# Output of a DFT surrogate for real and hypothetical materials (not calculations)

CaRh<sub>2</sub>Si<sub>4</sub>S<sub>6</sub> [Pbca, orthorhombic], point defect V<sub>S</sub> / ML-DD-RSH-CAM (remark: further charges may be stable) / (1+/0) CTL below the CBM: 1.34 eV